To the reader: each result here is what a machine-learned model estimates the named functional would give, not a calculation or measurement. Some random noise has been added.

Note on vanadium at an interstitial site trapped by a cluster of three S substituted next to a vacancy in Si-I (remark: all defects neutral): stepwise interstitial binding energy with estimated HSE06 hybrid DFT is 1.5 eV.
Note that the estimated r2SCAN meta-GGA segregation energy per atom (most stable interface position minus a position inside the semiconductor) for an extra Zr atom between lattice sites placed at the Ti2AlN-on-Si(110) interface (remark: an idealized interface) is -2.9 eV.
In the case of Ta on Sn's site next to interstitial Hf in rutile SnO2 (P42/mnm), the binding energy of the complex for neutral defects (isolated defects minus complex) from estimated HSE06 hybrid DFT is -0.6 eV.
Q: What is the estimated r2SCAN meta-GGA relaxed work of adhesion for the W(110)/Ti-terminated Mn5Si3-type Ti5Si3(0001) interface after the addition of an amount of O equivalent to 0.40 ML (remark: not checked against measurements)? A: 1.97 J/m².
Turning to Sn(100) on rock salt-type VC(110) with Mg at a dose of 1.0e15 cm^-2 between them (remark: this method has passed no lab check, and failed one on pairs that react), the estimated r2SCAN+rVV10 relaxed interfacial work of separation amounts to about 1.9 J/m².
For P on Si's site next to interstitial Mo in ZrSiO4 (I41/amd), we find the estimated HSE06 hybrid DFT association energy (neutral pair from neutral constituents, positive means attraction) to be about 0.5 eV.
The estimated r2SCAN meta-GGA data give the segregation energy (dopant energy at the best interface site minus that inside the semiconductor) for Ga occupying one Si site placed at the Mo-on-Si(110) interface (remark: an idealized interface) as -0.95 eV.
What does estimated HSE06 hybrid DFT give for the binding energy (positive if they attract) (between neutral defects) of In on Ge's site next to Re on Si's site in zinc-blende SiGe (F-43m, an ordered alloy)? 0.2 eV.
